Output of a DFT surrogate for possibly hypothetical materials (not simulated directly)

At the ML-r2SCAN with HSE06 band edges level, a substitutional ruthenium impurity at the copper site in tetragonal Cu2CdGeSe4 (I-42m) (remark: further charges may be stable) shows a (0/+1) defect level above the top of the valence band of 0.62 eV.
According to ML-r2SCAN with HSE06 band edges, Si on B's site in Al2Sn(BO3)2H2 (P-1) (remark: further charges may be stable) has a (0/+1) defect level above the top of the valence band of 2.39 eV.
According to ML-r2SCAN+rVV10 with HSE06 band edges, gallium on the cadmium site in tetragonal CdGa2GeAs4 (I-42m) (remark: further charges may be stable) has a (0/+1) defect level above the top of the valence band of 0.80 eV.
According to ML-r2SCAN+rVV10 with HSE06 band edges, interstitial lithium in rhombohedral ordered Hf0.75Zr0.25S2 (R-3m) (remark: further charges may be stable) has a (0/+1) defect level above the top of the valence band of 1.66 eV.
According to ML-HSE06, an oxygen-site vacancy in monoclinic Na2TiO3 (C2/c) (remark: further charges may be stable) has a (0/+1) defect level above the top of the valence band of 3.81 eV.
At the ML-HSE06 level, a substitutional zirconium impurity at the yttrium site in zircon-type YVO4 (remark: further charges may be stable) shows a (0/+1) defect level above the top of the valence band of 3.67 eV.
At the ML-HSE06 level, an oxygen self-interstitial in orthorhombic LiCl·H2O (Cmcm) (remark: further charges may be stable) shows a (0/+1) defect level above the top of the valence band of 0.91 eV.
At the ML-r2SCAN with HSE06 band edges level, interstitial Li in BaSr(O2)2 (C2/m) (remark: further charges may be stable) shows a (0/+1) defect level above the top of the valence band of 2.61 eV.
At the ML-DD-RSH-CAM level, a substitutional lithium impurity at the copper site in orthorhombic BaCuO2 (Cmcm) (remark: further charges may be stable) shows a (0/+1) defect level above the top of the valence band of 1.09 eV.
At the ML-HSE06 level, a substitutional oxygen impurity at the phosphorus site in orthorhombic MoFe2P12 (Pbcn) (remark: further charges may be stable) shows a (0/+1) defect level above the top of the valence band of 0.48 eV.
According to ML-r2SCAN with HSE06 band edges, O on F's site in RhF3 (R-3c) (remark: further charges may be stable) has a (0/+1) defect level above the top of the valence band of 0.64 eV.
At the ML-HSE06 level, a substitutional manganese impurity at the scandium site in orthorhombic Sc2W3O12 (remark: further charges may be stable) shows a (0/+1) defect level above the top of the valence band of 1.40 eV.
According to ML-DD-RSH-CAM, S on Hg's site in MgCd3HgS5 (Pbcn) (remark: further charges may be stable) has a (0/+1) defect level above the top of the valence band of 1.12 eV.
At the ML-r2SCAN with HSE06 band edges level, a substitutional barium impurity at the silver site in tetragonal AgZn2InS4 (I-42m) (remark: further charges may be stable) shows a (0/+1) defect level above the top of the valence band of 2.17 eV.
According to ML-r2SCAN with HSE06 band edges, an oxygen self-interstitial in monoclinic K2H4TeO6 (C2/c) (remark: further charges may be stable) has a (0/+1) defect level above the top of the valence band of 1.74 eV.
At the ML-r2SCAN with HSE06 band edges level, N vacancy in Ge3N4 (Fd-3m) (remark: further charges may be stable) shows a (0/+1) defect level above the top of the valence band of 2.88 eV.